ML-r2SCAN+U predicts that (NH4)2VOF4 (Pna2_1, no. 33) has a formation energy per atom of -1.5 eV atom⁻¹.